Task: estimate the ML-r²SCAN+rVV10 with HSE06 band edges result for H(i) in Cu2SiTe3 (Cc) (under the most favorable growth conditions for the defect) (remark: further charges may be stable).
Answer: defect formation energy E^f for a mid-gap Fermi level 1.09 eV

Task: estimate the ML-r²SCAN result for Sr3Ru2O9 (P-1).
Answer: shear modulus μ 29.7 GPa

Q: What does ML-r²SCAN+rVV10 give for Ta-Si-Zr-O-N glass (cation ratio Ta:Si:Zr = 90:7:3, N/(N+O) = 0.46) (remark: a learned potential made the glass)?
A: The tensile modulus is 139 GPa.

Q: What does ML-r²SCAN+rVV10 give for GaSiSb (R-3m)?
A: The plasma energy is 1.38 eV.

Task: estimate the ML-r²SCAN+rVV10 result for Cu3Au(111) on ZrO2-ended BaZrO3(001) (cubic perovskite structure) (remark: this method failed a lab check).
Answer: work of separation 1.04 J/m^2

Q: What does ML-r²SCAN give for the ZnO (000-1)–V interface?
A: The specific interfacial energy is -2.80 J/m^2.

Task: estimate the ML-r²SCAN+rVV10 result for 1L PtSe2 on a PtTe electrode.
Answer: ideal work of separation (unrelaxed) 0.35 J/m^2

Task: estimate the ML-r²SCAN result for LiSr3AlSb2Se2 (P2_1/c).
Answer: shear modulus μ 26.7 GPa